Estimated by a model fitted to DFT

diamond cubic silicon (Fd3̄m), silver–nickel complex (Ag_Si–Niᵢ)
functional: estimated HSE06
remark: shallow levels aren't counted
(0/+) level relative to the valence band maximum: 0.2 eV

theta-alumina, iron–vacancy complex (Fe_Al–V_O)
functional: surrogate HSE06
remark: shallow levels aren't counted
(2-/-) level relative to the valence band maximum: 6.21 eV

monoclinic hafnium oxide, interstitial vanadium diffusion, q=+5
functional: estimated r2SCAN
migration barrier: 2.15 eV

3C-silicon carbide, interstitial hafnium (Hfᵢ) diffusion, q=+2
functional: surrogate r2SCAN
migration barrier: 2.05 eV